Estimates from a network trained on simulations:

thiospinel MnCo2S4; ML-r2SCAN meta-GGA; largest phonon band gap: 6 cm^-1
Li12GeO7 (R-3m, rhombohedral); ML-r2SCAN+U; estimated smallest direct gap: 3.5 eV
Ta3CoRe3PtC8 (P-6m2, hexagonal), neutral C vacancy; ML-r2SCAN meta-GGA; net magnetic moment of the vacancy supercell relative to the pristine supercell: 0.00 μ_B
L21 Pd2HfIn; ML-r2SCAN meta-GGA; rms electron group velocity at EF: 5.3 ×10⁵ m/s
Sc2Pt4Ga3 (Cmce, orthorhombic); ML-r2SCAN meta-GGA; spectral reflectance R(λ) at 450 nm: 47 %
Ca3In2N4 (C2/c, monoclinic), T = 300 K; ML-r2SCAN meta-GGA; lattice thermal conductivity along the c axis: 3.1 W/m·K
WSbO5 (Cc, monoclinic); ML-r2SCAN meta-GGA; estimated dE_g/d ln V: 0.1 eV
barium lithium orthosilicate (Li2BaSiO4) (P63cm, hexagonal); ML-r2SCAN+D4; magnetization M: 0.00 μB/atom
LaTe2O5Br (I4/mmm, tetragonal); ML-r2SCAN+rVV10; cohesive energy Ec including the spin-orbit interaction: 4.6 eV/atom
BaCa2Pd3 (P6/mmm, hexagonal); ML-r2SCAN meta-GGA; electrical resistivity times electron mean free path (ρ·λ) for transport along the best axis: 20 ×10⁻¹⁶ Ω m²
TiAgMo6PdAu5 (Amm2, orthorhombic); ML-r2SCAN meta-GGA; C66: 60 GPa
EuF3 (Pnma); ML-r2SCAN meta-GGA; conduction-band density-of-states effective mass: 20 m_0